Estimated by a model fitted to DFT

When SrSn(010) [Cmcm] deposited on Ge(111) [Fd-3m] is calculated with ML-r2SCAN+rVV10 (remark: this method failed a lab check: work of separation), the work of separation (WoS) is 1.35 J/m².

When Ni(111)/Al-terminated Ti2AlC(0001) (211 MAX structure) is calculated with ML-r2SCAN+rVV10 (remark: this method has passed no lab check, and failed one on pairs that react), the interfacial cleavage energy is 4.46 J/m².

When CoS2(100) [Pa-3] deposited on RuS2(100) [Pa-3] is calculated with ML-r2SCAN+rVV10 (remark: this method failed a lab check: work of separation), the work of separation (WoS) is 1.41 J/m².

We ran ML-r2SCAN+rVV10 on Nb(110) [Im-3m] deposited on Li(110) [Im-3m] and found that its work of separation (WoS) is 1.75 J/m².

When ZrSi(001) [Cmcm] deposited on TaON(111) [P21/c] is calculated with ML-r2SCAN+rVV10 (remark: this method failed a lab check: work of separation), the work of separation (WoS) is 1.95 J/m².

We ran ML-r2SCAN+rVV10 on P-6m2 NbN(10-10) on Fm-3m PrN(100) (remark: this method failed a lab check: work of separation) and found that its work of separation (WoS) is 1.44 J/m².

We ran ML-r2SCAN+rVV10 on InAs(110) [F-43m] deposited on LaGaO3(001) [Pnma] and found that its work of separation (WoS) is 0.8 J/m².

We ran ML-r2SCAN+rVV10 on P6/mmm CoSn(0001) on Im-3m Ta(110) and found that its work of separation (WoS) is 5.07 J/m².

We ran ML-r2SCAN+rVV10 on C(0001) [P63/mmc] deposited on Ti(0001) [P63/mmc] and found that its work of separation (WoS) is 1.99 J/m².

When Pd(111)/VSi-terminated V3Si(001) (A15 structure) is calculated with ML-r2SCAN+rVV10 (remark: this method has passed no lab check, and failed one on pairs that react), the interfacial cleavage energy is 4.95 J/m².

We ran ML-r2SCAN+rVV10 on R3c ZnSnO3(11-20) on Pnma LaCrO3(100) and found that its work of separation (WoS) is 3.2 J/m².

When Pm-3m ScAl3(100) on I41/amd BaCu2O2(001) is calculated with ML-r2SCAN+rVV10 (remark: this method failed a lab check: work of separation), the work of separation (WoS) is 2.26 J/m².

We ran ML-r2SCAN+rVV10 on PdCu3(110) [Pm-3m] deposited on In(001) [I4/mmm] and found that its work of separation (WoS) is 2.74 J/m².

We ran ML-r2SCAN+rVV10 on Bi(0001) [R-3m] deposited on CuGaS2(110) [I-42d] (remark: this method failed a lab check: work of separation) and found that its work of separation (WoS) is 0.38 J/m².

When LiPb(10-11) [R-3m] deposited on KLaO2(10-14) [R-3m] is calculated with ML-r2SCAN+rVV10 (remark: this method failed a lab check: work of separation), the work of separation (WoS) is 0.65 J/m².

When Si(111) [Fd-3m] deposited on CsS(010) [Immm] is calculated with ML-r2SCAN+rVV10, the work of separation (WoS) is 0.81 J/m².

We ran ML-r2SCAN+rVV10 on Cr(110)/WO2(111) (tugarinovite structure) (remark: this method has passed no lab check, and failed one on pairs that react) and found that its interfacial cleavage energy is 2.92 J/m².

We ran ML-r2SCAN+rVV10 on FeNi3(100) [Pm-3m] deposited on Co2Si(101) [Pnma] and found that its work of separation (WoS) is 4.77 J/m².

When PtAs2(110) [Pa-3] deposited on CuAlO2(01-12) [R-3m] is calculated with ML-r2SCAN+rVV10, the work of separation (WoS) is 0.8 J/m².

We ran ML-r2SCAN+rVV10 on Nb(110) [Im-3m] deposited on NbB(111) [Cmcm] and found that its work of separation (WoS) is 4.77 J/m².

We ran ML-r2SCAN+rVV10 on P63/mcm Zr5Al3C(0001) on P6/mmm TaB2(0001) and found that its work of separation (WoS) is 4.66 J/m².

We ran ML-r2SCAN+rVV10 on Ti4O5(001) [I4/m] deposited on Yb(111) [Fm-3m] and found that its work of separation (WoS) is 1.59 J/m².

We ran ML-r2SCAN+rVV10 on Pnma HfSi(001) on Pm-3m YZn(111) and found that its work of separation (WoS) is 2.59 J/m².

When Mo2C(101) [Pbcn] deposited on Tl(0001) [P63/mmc] is calculated with ML-r2SCAN+rVV10, the work of separation (WoS) is 2.02 J/m².

When Hf(10-10) [P63/mmc] deposited on GdNbO4(010) [C2/c] is calculated with ML-r2SCAN+rVV10 (remark: this method failed a lab check: work of separation), the work of separation (WoS) is 2.29 J/m².

When LaSb(100) [Fm-3m] deposited on Nb(110) [Im-3m] is calculated with ML-r2SCAN+rVV10, the work of separation (WoS) is 2.08 J/m².

When P-6m2 WC(10-10) on R-3m TlBiS2(01-12) is calculated with ML-r2SCAN+rVV10 (remark: this method failed a lab check: work of separation), the work of separation (WoS) is 1.07 J/m².

We ran ML-r2SCAN+rVV10 on Ni3Ge(110) [Pm-3m] deposited on V2C(110) [Pbcn] and found that its work of separation (WoS) is 5.75 J/m².

When P6/mmm LaCu2(0001) on Fd-3m TiW(111) [bcc (111)] is calculated with ML-r2SCAN+rVV10, the work of separation (WoS) is 3.93 J/m².

When ScGe2(010) [Cmcm] deposited on AuBr(001) [P42/ncm] is calculated with ML-r2SCAN+rVV10 (remark: this method failed a lab check: work of separation), the work of separation (WoS) is 1.46 J/m².

When YB2(10-11) [P6/mmm] deposited on ZrC(100) [Fm-3m] is calculated with ML-r2SCAN+rVV10, the work of separation (WoS) is 2.28 J/m².

We ran ML-r2SCAN+rVV10 on PrPt2(110) [Fd-3m] deposited on Cu(100) [Fm-3m] and found that its work of separation (WoS) is 3.02 J/m².